At the ML-DFT (r2SCAN) level, Fe6Au2C [P4/mmm] shows an estimated band gap of 0.00 eV.